Estimates, from a fitted model

AlMo3B4 possesses an ML-estimated atomic volume Ω of 10.1 Å³ per atom.

ErGe2Ru2 possesses an ML-estimated atomic volume Ω of 17.1 Å³ per atom.

AlCs2Sb2 possesses an ML-estimated atomic volume Ω of 41 Å³ per atom.

CuH3SeClOF5 (space group P21/c) possesses an ML-estimated atomic volume Ω of 13.7 Å³ per atom.

SmGe2Au2 (space group I4/mmm) possesses an ML-estimated atomic volume Ω of 19.3 Å³ per atom.

Ce4FV5 possesses an ML-estimated atomic volume Ω of 21 Å³ per atom.